Estimates, from a fitted model

Columns: ML-estimated band gap E_g [electron volts]; ML-estimated optical dielectric constant; ML-estimated melting temperature T_m [K]
NaSn0.95V0.05SbSe4 1.35 8.5 792
Cs2PS3 (Pbca, orthorhombic) 3.82 3.56 910
Tm0.4Lu0.6NbO4 (I41/amd, tetragonal) 4.65 4.46 2053
CaF6SrZn 8.63 2.05 1293
Sr0.5Ca1.5SiS4 3.66 4.55 1516
Rb0.05Ba2Cs0.95Br5 6.19 3.09 1016
La2Se5Zr 1.08 10.0 1853
H2KO8ScV2 3.21 3.41 1182
La4Ti3S6O6 1.69 7.1 1717
Li2.9Ga2.1TeO6 4.20 3.32 1262
O9P2Se2 4.88 3.33 779
TlSn1.9Te0.1Br5 2.83 5.6 558
Bi3KSe5 0.48 15.0 998
Mg0.977Al0.043Si0.882C0.098O3 (R-3, rhombohedral) 7.98 2.55 1698
Mn0.22Zn0.78SiN2 3.95 4.52 1825
In8S3.4Te11.6 1.17 10.6 931
NdCa0.04Fe0.96O3 2.10 5.4 2013
K2AgSbCl6 2.78 3.57 631
Cr5Te8Tl 0.18 14.7 1216
Ba2CsNb3S10 1.54 7.1 1393
Zn0.71Sn0.29S 2.06 7.3 1152
Mg0.9Hg0.1Se 2.91 5.7 1487
BaCaGe2N4 3.39 5.1 1733
Al1.98In0.02S3 3.92 6.1 1312